Estimated by a model fitted to DFT

## wurtzite GaN, carbon at a nitrogen site paired with yttrium substituting for gallium
ML-HSE06 results
binding energy (positive if they attract) (C_N(+3) + Y_Ga(0) → C_N–Y_Ga(+3)): 0.8 eV

## HfSiO4 in I41/amd, nearest-neighbor pair of Ta in place of one Hf atom and a La_Hf substitution
ML-predicted HSE06 results
energy lowering upon pairing, La_Hf(-1) + Ta_Hf(-1) → La_Hf–Ta_Hf(-2): -0.13 eV